Neural-network predictions (not first-principles results):

SrAl2CuTeS3 [P2] | ML-r2SCAN | clamped-ion permittivity ε∞ computed with the r2SCAN functional 5.7
melt-quenched amorphous Zn₀.₄₁Ga₀.₂₉Hf₀.₂₇Zr₀.₀₃O₁.₄₄₅ | ML-r2SCAN+rVV10 (remark: a learned potential made the glass) | Young's modulus 111 GPa
Ba₀.₅Sr₀.₅Zr₀.₇₅Hf₀.₂₅O₃/AgTaO₃, strained to Ba₀.₅Sr₀.₅Zr₀.₇₅Hf₀.₂₅O₃ (001) | an ML model of a dielectric-dependent hybrid + spin-orbit coupling (remark: this method failed a lab check) | valence-band offset (Ba₀.₅Sr₀.₅Zr₀.₇₅Hf₀.₂₅O₃ minus AgTaO₃) -0.9 eV
amorphous Si55Ti29Hf16 oxide | ML-r2SCAN (remark: a learned potential made the glass) | low-frequency dielectric constant 8